Surrogate-model predictions

Compound, Space group, Case, Functional, Remark, Result
θ-Al2O3, C2/m, "interstitial Li next to interstitial vanadium (V, which isn't a vacancy)", surrogate DFT-HSE06, shallow levels aren't counted, (1+/0) CTL above the VBM 5.42 eV
diamond-cubic Ge, Fd-3m, Al on Ge's site next to In on Ge's site, ML-DFT-HSE06, -, "Eb (neutral defects, positive = bound) -0.12 eV"